Estimates, from a fitted model

# ML-estimated electron effective mass [m_e]; ML-estimated band gap [eV]
Mg2Si0.05Ge0.95 is 0.272 0.70
TaI2 is 1.67 1.77
DyMoClO4 is 1.36 3.22
Sn3In4Se9 is 0.284 1.17
Ba4SiBr4O4 is 0.483 5.24
Mg2SnSe4 is 0.486 1.77
TaPrBa2O6 is 0.68 4.28
InFeZnO4 is 2.58 2.22
Cd1.45In1.1Ge0.009Sn0.441O4 is 0.193 2.86
Ca2EuP2 is 0.452 1.27
Si2Sn3Cd2 is 0.141 0.55
Cd2Si is 0.155 0.51
iodine monofluoride is 1.28 2.18
NiAl2S0.03Se3.97 is 1.68 1.31
CuAl5O8 is 0.89 3.89
manganese monochloride (F-43m) is 2.82 3.13
ordered RbI0.5Cl0.5 is 0.412 6.56
BiFTe (P63mc) is 0.228 0.75
BGaSb2 is 0.230 0.95
TaAg7Se6 is 0.232 1.01
ScSBr is 1.16 3.07
Fe3GdCa4O10 is 11.8 2.27
Ag9AlS6 is 0.255 1.36
HgN2 is 0.395 2.19
gallium monoxide is 0.418 3.39
MgAs2 is 0.283 1.58
Cd1.45In1.1Sn0.405Hf0.045O4 is 0.205 2.98
TmNa3I6 is 2.49 3.89
Pb0.82Sn0.18Se is 0.0475 0.05
technetium trifluoride is 4.77 1.76
InAlMg3O6 is 0.374 4.90
SrRb4Sb2 (R-3m) is 0.204 1.15